a-Si33.4B5.9O31N29.8; ML-r²SCAN (remark: a learned potential made the glass); static dielectric constant: 5.71
P2/c ZnWO4(010) on F-43m GaAs(110); ML-r2SCAN+rVV10 with HSE06 band edges; band offset VBM(film) − VBM(substrate): -3.24 eV
Na3AgNb2Sb2O12 (space group No. 2); ML-r²SCAN; bulk elastic modulus: 119 GPa
Hg4B2W2O13 (space group No. 8); ML-HSE; high-frequency dielectric constant: 3.99